Surrogate-model predictions

## Hf2Te(001) [C2/m] covered by scandium monosilicide (010) [Cmcm]
estimated r2SCAN+rVV10 results
work per unit area to separate the interface into two free surfaces: 1.66 J/m²

## germanium(111) [Fd-3m] covered by indium(I) iodide (010) [Cmcm]
estimated r2SCAN+rVV10 results
work per unit area to separate the interface into two free surfaces: 0.77 J/m²

## rock salt-type hafnium carbide (110)/iron(110) interface
estimated r2SCAN+rVV10 results
remark: this method has passed no lab check, and failed one on pairs that react
reversible work per unit area to separate the interface into two free surfaces: 4.75 J/m²

## BaMg2P2(0001) [P-3m1] covered by antimony(0001) [R-3m]
estimated r2SCAN+rVV10 results
remark: this method failed a lab check: work of separation
work per unit area to separate the interface into two free surfaces: 0.62 J/m²

## silver gallium telluride (101) [I-42d] covered by KPrS2(0001) [R-3m]
estimated r2SCAN+rVV10 results
work per unit area to separate the interface into two free surfaces: 0.31 J/m²

## ditungsten carbide (010) [Pbcn] covered by Nb2AlC(0001) [P6_3/mmc]
estimated r2SCAN+rVV10 results
work per unit area to separate the interface into two free surfaces: 5.55 J/m²

## palladium diantimonide (100) [Pa-3] covered by ZrMo2(111) [Fd-3m]
estimated r2SCAN+rVV10 results
work per unit area to separate the interface into two free surfaces: 3.33 J/m²

## dimolybdenum nitride (101) [I4_1/amd] covered by BaAg2(011) [Imma]
estimated r2SCAN+rVV10 results
work per unit area to separate the interface into two free surfaces: 2.07 J/m²

## sodium bifluoride (01-12) [R-3m] covered by zirconia(001) [P4_2/nmc]
estimated r2SCAN+rVV10 results
work per unit area to separate the interface into two free surfaces: 0.64 J/m²

## ScPtSb(110) [F-43m] covered by arsenic triselenide (010) [P2_1/c]
estimated r2SCAN+rVV10 results
work per unit area to separate the interface into two free surfaces: 0.94 J/m²

## RbHoSe2(10-11) [R-3m] covered by cobalt aluminide (110) [Pm-3m]
estimated r2SCAN+rVV10 results
remark: this method failed a lab check: work of separation
work per unit area to separate the interface into two free surfaces: 0.82 J/m²

## Cmcm Pd3Te2(010) on I4/mmm Ca2ZnN2(001)
estimated r2SCAN+rVV10 results
remark: this method failed a lab check: work of separation
work per unit area to separate the interface into two free surfaces: 1.23 J/m²

## lanthanum tristannide (100) [Pm-3m] covered by LaRu2(100) [Fd-3m]
estimated r2SCAN+rVV10 results
work per unit area to separate the interface into two free surfaces: 2.54 J/m²

## hafnium silicate (101) [I4_1/amd] covered by tantalum tetratelluride (110) [P4/mcc]
estimated r2SCAN+rVV10 results
remark: this method failed a lab check: work of separation
work per unit area to separate the interface into two free surfaces: 0.53 J/m²

## HfRu(100) [Pm-3m] covered by bismuth iridate (100) [Fd-3m]
estimated r2SCAN+rVV10 results
work per unit area to separate the interface into two free surfaces: 5.54 J/m²

## molybdenum digermanide (100) [Pnma] covered by copper(110) [Fm-3m]
estimated r2SCAN+rVV10 results
work per unit area to separate the interface into two free surfaces: 3.19 J/m²

## CuBS2(101) [I-42d] covered by indium(110) [I4/mmm]
estimated r2SCAN+rVV10 results
remark: this method failed a lab check: work of separation
work per unit area to separate the interface into two free surfaces: 1.08 J/m²

## Al(111) on Mo2N(100) (anti-anatase structure)
estimated r2SCAN+rVV10 results
remark: this method has passed no lab check, and failed one on pairs that react
reversible work per unit area to separate the interface into two free surfaces: 2.84 J/m²

## diplatinum silicide (112) [I4/mmm] covered by LaPd3(100) [Pm-3m]
estimated r2SCAN+rVV10 results
work per unit area to separate the interface into two free surfaces: 3.06 J/m²

## V8N(100) [P4_2/mnm] covered by NbRh3(100) [Pm-3m]
estimated r2SCAN+rVV10 results
work per unit area to separate the interface into two free surfaces: 5.59 J/m²

## zinc telluride (111)B [F-43m] covered by dititanium oxide (0001) [P-3m1]
estimated r2SCAN+rVV10 results
remark: this method failed a lab check: work of separation
work per unit area to separate the interface into two free surfaces: 2.32 J/m²

## molybdenum dioxide (100) [P4_2/mnm] covered by bismuth ruthenate (111) [Fd-3m]
estimated r2SCAN+rVV10 results
work per unit area to separate the interface into two free surfaces: 1.05 J/m²

## zirconium silicate (100) [I4_1/amd] covered by nickel chloride (0001) [R-3m]
estimated r2SCAN+rVV10 results
work per unit area to separate the interface into two free surfaces: 0.29 J/m²

## iron diselenide (101) [Pnnm] covered by LiRhO2(10-14) [R-3m]
estimated r2SCAN+rVV10 results
work per unit area to separate the interface into two free surfaces: 1.37 J/m²

## yttrium phosphide (100) [Fm-3m] covered by Ni3Sn4(20-1) [C2/m]
estimated r2SCAN+rVV10 results
work per unit area to separate the interface into two free surfaces: 1.42 J/m²

## As2SO6(001) [P2_12_12] covered by Mg2PN3(100) [Cmc2_1]
estimated r2SCAN+rVV10 results
work per unit area to separate the interface into two free surfaces: 0.64 J/m²

## barium stannate (110) [Pm-3m] covered by CoGa(110) [Pm-3m]
estimated r2SCAN+rVV10 results
remark: this method failed a lab check: work of separation
work per unit area to separate the interface into two free surfaces: 1.61 J/m²

## alumina(01−12) (corundum type)/titanium(0001) interface
estimated r2SCAN+rVV10 results
remark: this method failed a lab check: a work of adhesion's change between two substrates
reversible work per unit area to separate the interface into two free surfaces: 2.55 J/m²

## indium antimonide (100) [F-43m] covered by potassium hexachloroplatinate (110) [Fm-3m]
estimated r2SCAN+rVV10 results
work per unit area to separate the interface into two free surfaces: 0.26 J/m²

## P42/mnm IrO2(100) on P-4m2 CdZnTe2(112) [zincblende (110)]
estimated r2SCAN+rVV10 results
remark: this method failed a lab check: work of separation
work per unit area to separate the interface into two free surfaces: 1.3 J/m²

## Cc Cu2SiS3(010) on R-3m Sb2Te3(0001)
estimated r2SCAN+rVV10 results
work per unit area to separate the interface into two free surfaces: 0.28 J/m²

## silver chloride (100) [Fm-3m] covered by barium telluride (100) [Fm-3m]
estimated r2SCAN+rVV10 results
work per unit area to separate the interface into two free surfaces: 0.68 J/m²